Estimates, from a fitted model

Columns: ML-estimated band gap energy [eV]; ML-estimated low-frequency dielectric constant; ML-estimated Vickers hardness H_V [HV]; ML-estimated volume per atom [Å³]; ML-estimated energy of formation [eV/atom]
Ni4Se3O4 is 1.2, 11.1, 500, 13.20, -0.82
Tl3SiTe3 is 1.1, 24.3, 88, 32.7, -0.29
Cs3Sb1.9Bi0.1Cl9 is 2.9, 11.7, 67, 33.2, -1.59
CaSbBrO2 is 3.6, 11.9, 221, 19.64, -2.18
ReH2GeO2F3 is 2.7, 5.4, 289, 12.45, -1.57
Cd6NiTe5W2O23 is 3.6, 18.0, 366, 14.38, -1.47
Ca3Cu3Ta4O16 is 2.3, 26.4, 883, 11.89, -2.73
Ir3CdAg6S10 is 0.9, 12.9, 192, 19.65, -0.30
Eu2IrCuO6 is 0.9, 17.5, 844, 12.07, -2.16
CdCs0.95PrRb0.05Te3 is 1.8, 12.5, 130, 38.5, -1.24
BiSc2KO5 is 3.3, 24.4, 609, 13.95, -2.78
Cd4TbB3O10 is 3.7, 11.8, 626, 11.92, -2.29
P2GeS3 is 2.4, 8.0, 153, 24.1, -0.29
C2/c RbInTe2 is 2.0, 9.5, 90, 38.9, -0.80
WScLaSe6 is 0.79, 21.8, 207, 25.1, -1.25
FeMnSm2O6 is 1.2, 21.4, 1144, 11.68, -2.90